Machine-learning estimates, not calculations

GaN (gallium(III) nitride), (F_N–K_Ga) defect complex | estimated HSE06 (remark: shallow levels aren't counted) | donor level (0/1+) above Ev: 0.51 eV
AlN (aluminum nitride), (Y_Al–Mn_i) defect complex | ML-HSE06 (remark: shallow levels aren't counted) | transition level (3+/4+) above Ev: 0.04 eV
HfO2 (hafnia) (Pca21), (In_Hf–P_Hf) defect complex | estimated HSE06 (remark: shallow levels aren't counted) | double donor level (1+/2+) above Ev: 0.5 eV
cubic gallium monoarsenide, interstitial Na atom neighboring Br at the As position | surrogate HSE06 (remark: shallow levels aren't counted) | transition level (1+/3+) above Ev: 0.66 eV
hexagonal lanthana, (C_O–Na_La) defect complex | estimated HSE06 (remark: shallow levels aren't counted) | transition level (0/2+) above Ev: 3.34 eV
bixbyite In2O3 (Ia-3), C on O's site next to Te on O's site | ML-estimated HSE06 (remark: shallow levels aren't counted) | transition level (0/2+) above Ev: 2.59 eV
h-boron nitride (P63/mmc), (Ag_B–Sb_B) defect complex | ML-predicted HSE06 (remark: shallow levels aren't counted) | donor level (0/1+) above Ev: 1.65 eV
alpha-Al2O3 (R-3c), Li on Al's site next to N on O's site | surrogate HSE06 (remark: shallow levels aren't counted) | acceptor level (1−/0) above Ev: 2.38 eV
3C-silicon carbide, (P_Si–N_i) defect complex | ML-predicted HSE06 (remark: shallow levels aren't counted) | double donor level (1+/2+) above Ev: 0.3 eV
diamond (carbon), (Ge_C–Co_i) defect complex | ML-estimated HSE06 (remark: shallow levels aren't counted) | donor level (0/1+) above Ev: 3.74 eV
monoclinic zirconium dioxide, (v_Zr–Li_i) defect complex | ML-predicted HSE06 (remark: shallow levels aren't counted) | transition level (1−/1+) above Ev: 1.56 eV
rutile SnO2 (P42/mnm), F on O's site next to interstitial C | ML-predicted HSE06 (remark: shallow levels aren't counted) | transition level (1+/3+) above Ev: 2.06 eV